Predictions of a model fitted to DFT for possibly hypothetical materials.

## ZrN(100)–single-layer WSi₂N₄ interface
ML-r2SCAN+rVV10 results
unrelaxed work of separation: 0.61 J/m²

## thorium dinitride (ThN₂) in R-3m, no. 166
ML-r2SCAN meta-GGA results
remark: without LO-TO splitting
highest zone-center phonon frequency: 1019 cm⁻¹

## amorphous Si₂₅Se₄₂Te₃₃
ML-r2SCAN meta-GGA results
remark: a learned potential made the glass
static dielectric constant: 8.9

## Ta₄Bi₃Se in Cmmm, no. 65
ML-PBEsol + spin-orbit coupling results
resistivity at 300 K: 52 μΩ cm